{"formula": "C13H13OP", "sg": "Pc", "xc": "ML-DD-RSH-CAM", "predicted energy band gap [eV]": 6.30}
{"formula": "Fr3UNp3S8", "sg": "R-3m", "xc": "ML-hybrid DFT (HSE06)", "predicted energy band gap [eV]": 1.40}
{"formula": "InSn2Sb", "sg": "I-42d", "xc": "ML-hybrid DFT (HSE06)", "predicted energy band gap [eV]": 0.00}
{"formula": "Sr2CoNbO6", "sg": "Fm-3m", "xc": "ML-hybrid DFT (HSE06)", "predicted energy band gap [eV]": 3.73}
{"formula": "La2Rh2Ge3", "sg": "Cmcm", "xc": "ML-hybrid DFT (HSE06)", "predicted energy band gap [eV]": 0.00}
{"formula": "Sc4Zr5S9", "sg": "P-6m2", "xc": "ML-hybrid DFT (HSE06)", "predicted energy band gap [eV]": 0.00}
{"formula": "Rb2CdO2", "sg": "Pbcn", "xc": "ML-hybrid DFT (HSE06)", "predicted energy band gap [eV]": 2.64}
{"formula": "CuMnP2O7", "sg": "C2", "xc": "ML-hybrid DFT (HSE06)", "predicted energy band gap [eV]": 2.12}
{"formula": "PdCO3", "sg": "Pnma", "xc": "ML-hybrid DFT (HSE06)", "predicted energy band gap [eV]": 2.55}
{"formula": "PdVTe2", "sg": "Pmna", "xc": "ML-hybrid DFT (HSE06)", "predicted energy band gap [eV]": 0.00}
{"formula": "KTlTeBr6", "sg": "P312", "xc": "ML-hybrid DFT (HSE06)", "predicted energy band gap [eV]": 2.89}
{"formula": "BiSiTe3", "sg": "P-31m", "xc": "ML-HSE06+D3", "predicted energy band gap [eV]": 1.00}